# Values estimated by a neural network for materials that may not exist (not calculations)

[ML-r2SCAN meta-GGA] rhombohedral La3S6Sc (R-3), (01-12)-oriented surface, from the bulk band edges: ionization potential = 5.29 eV
[ML-r²SCAN+rVV10] triclinic Bi2O13Te5 (P-1), (021)-oriented surface, from the bulk band edges: ionization potential = 5.94 eV
[ML-r²SCAN+rVV10] orthorhombic OP3Sr3Ta (Pnma), (010)-oriented surface, from the bulk band edges: ionization potential = 3.70 eV
[ML-r2SCAN meta-GGA] hexagonal BaO3Sn (P63mc), (11-20)-oriented surface, from the bulk band edges: ionization potential = 6.51 eV
[ML-HSE06 hybrid DFT] orthorhombic F8Rb2Te (Imm2), (100)-oriented surface, from the bulk band edges: ionization potential = 9.41 eV
[ML-HSE06 hybrid DFT] orthorhombic O5Sr2W (Cmcm), (100)-oriented surface, from the bulk band edges: ionization potential = 5.70 eV
[ML-HSE06 hybrid DFT] CaFe2O4-type O4SrY2, (001)-oriented surface, from the bulk band edges: ionization potential = 6.38 eV
[ML-HSE06 hybrid DFT] monoclinic Ba2CaMoO6 (C2/m), (31-1)-oriented surface, from the bulk band edges: ionization potential = 6.70 eV
[ML-r²SCAN+U] rhombohedral BaO6Sr2Te (R-3), (10-11)-oriented surface, from the bulk band edges: ionization potential = 3.96 eV
[ML-HSE06 hybrid DFT] Cs4K2V9Ge3F42 (P-1), (112) surface, from the bulk band edges: ionization potential = 5.82 eV
[ML-HSE06 hybrid DFT] orthorhombic Ca5Ge2P6 (Pbam), (110)-oriented surface, from the bulk band edges: ionization potential = 2.34 eV
[ML-HSE06 hybrid DFT] cubic CaLa2O4 (Fd-3m), (110)-oriented surface, from the bulk band edges: ionization potential = 5.03 eV
[ML-HSE06 hybrid DFT] K3AgMnCl6 (R-3c), (01-12) surface, from the bulk band edges: ionization potential = 5.92 eV
[ML-HSE06 hybrid DFT] GeTeSe4 (Cm), (40-1) surface, from the bulk band edges: ionization potential = 5.73 eV
[ML-HSE06 hybrid DFT] K2SnCl3F (Cc), (101) surface, from the bulk band edges: ionization potential = 5.78 eV
[ML-r2SCAN meta-GGA] monoclinic CaGeMn2N4 (P21/c), (100)-oriented surface, from the bulk band edges: ionization potential = 3.42 eV